# A fitted model's guesses for materials that may not exist (not first-principles results)

[ML-r²SCAN] (Mg,Gd)Ox-inserted amorphous SiO2/HfO2 (inserted cations: 75% Mg, 25% Gd) (remark: a learned potential made the glass; this method failed a lab check; the HfO2 is largely crystalline): gate threshold voltage shift = -0.375 V
[ML-r²SCAN] intermetallic Mn2Sc13 (space group No. 2), neutral point defect V_{Mn}, at the Mn-rich extreme: formation energy = 1.30 eV
[ML-r²SCAN] Rb2BaRhH6 (rubidium barium rhodium hydride) (space group No. 164): predicted energy gap = 0.00 eV
[ML-r2SCAN+rVV10] R-3m Ge4As2Te7 (0001) on Fm-3m SnF3 (111) (remark: this method failed a lab check): work of interfacial separation = 0.23 J/m^2
[ML-HSE06] B10H24N4O14V (space group No. 2): predicted energy gap = 3.84 eV
[ML-r2SCAN+D3] amorphous As20Sb11Se69 (remark: a learned potential made the glass): formation energy = -0.03 eV per atom
[ML-r2SCAN and r2SCAN+rVV10] AuCuSiSrTe4 (space group No. 5): low-frequency dielectric constant = 17.4
[ML-r²SCAN] BaGa2N4 (space group Ama2): shear modulus G = 47.4 GPa
[ML-r²SCAN] intermetallic Ti2ZnIn2 (space group No. 65): intrinsic resistivity at 300 K = 43.1 micro-ohm cm
[ML-r²SCAN] CeGeRh2Si (space group No. 160): compression modulus = 138 GPa
[ML-r²SCAN] Ag2CdSnS4 (space group I-4) (remark: without LO-TO splitting): highest phonon wavenumber at q = 0 (without LO–TO splitting) = 337 cm^-1
[ML-r²SCAN] Mg2Rh2B (magnesium rhodium boride) (space group No. 71): intraband plasma frequency = 5.23 eV
[ML-r2SCAN+rVV10] P4_2/mnm TiO2 (100) on I4/m Ga2Te5 (121) (remark: this method failed a lab check): work of interfacial separation = 0.39 J/m^2
[ML-r2SCAN+rVV10 with HSE06 band edges] Pb (001) deposited on ZnGa2O4 (001) (spinel type): Ec − EF at the interface = 0.70 eV
[ML-r²SCAN] intermetallic KAu4In2 (space group No. 140): intraband plasma frequency = 4.86 eV
[ML-r2SCAN+rVV10] P4/mbm Hf3Si2 (100) on Im-3m W (100), fit 4 (remark: this method failed a lab check): work of interfacial separation = 5.32 J/m^2